Surrogate-model predictions for possibly hypothetical materials (not simulated directly).

crystal  symmetry  system  theory  remark  (0/-) thermodynamic transition level above the valence band edge [eV]
orthorhombic BaMg2O3  Immm, orthorhombic  point defect K(Ba)  ML-hybrid DFT (HSE06)  further charges may be stable  0.25